According to ML-r2SCAN, amorphous Bi66Mo25Hf9 oxide (remark: a learned potential made the glass) has a static dielectric constant ε0 of 24.

At the ML-r2SCAN level, amorphous Mg25Zn61Si8O6 at 2.915 g/cm³ (remark: a learned potential made the glass) shows a static dielectric constant ε0 of 18.

At the ML-r2SCAN level, Ti₀.₄₇Hf₀.₄₂Al₀.₁₁O₁.₉₄ glass (remark: a learned potential made the glass) shows a static dielectric constant ε0 of 22.

According to ML-r2SCAN, H₀.₅₁Si₀.₂₇O₀.₁₂N₀.₁ glass (ρ = 1.978 g/cm³) (remark: a learned potential made the glass) has a static dielectric constant ε0 of 5.2.

At the ML-r2SCAN level, amorphous In55Si34Zr11 oxide (remark: a learned potential made the glass) shows a static dielectric constant ε0 of 12.

At the ML-r2SCAN level, Al₀.₄₅Hf₀.₃₉Zr₀.₁₆O₁.₇₈ glass (remark: a learned potential made the glass) shows a static dielectric constant ε0 of 15.

At the ML-r2SCAN level, Hf₀.₇₃Bi₀.₁₄Si₀.₁₃O₁.₉₃ glass (remark: a learned potential made the glass) shows a static dielectric constant ε0 of 18.

At the ML-r2SCAN level, zinc indium gallium oxide glass (In/(Zn+In+Ga) = 0.37, Ga/(Zn+In+Ga) = 0.24) (remark: a learned potential made the glass) shows a static dielectric constant ε0 of 14.